Estimated by a model fitted to DFT

Within estimated HSE06, the 1NN complex of the Li interstitial with the Ta-on-Hf substitution in ferroelectric orthorhombic HfO2 is found to have a defect-pair binding energy for Ta_Hf(-4) + Li_i(-1) → Ta_Hf–Li_i(-5) of 0.74 eV.
Within estimated HSE06, the nearest-neighbour pair of Se substituting for N and one Ge atom in place of a host Ga atom in hexagonal GaN is found to have a binding energy evaluated at mid-gap of -0.7 eV.
Within estimated HSE06, O at an interstitial site immediately neighbouring W on the Al sublattice in α-Al2O3 is found to have a binding energy at E_F = the conduction band's bottom of -0.34 eV.